A fitted model's guesses for known or invented materials (not first-principles results)

Formula	Space group	Method	Remark	Result
film of hexagonal gallium nitride (101̄0) on cubic silver oxide (100)	-	ML-r2SCAN+rVV10	this method failed a lab check	W_sep 2.08 J/m^2
Ti2InN	R-3m	ML-DFT (r2SCAN)	-	G-modulus 87 GPa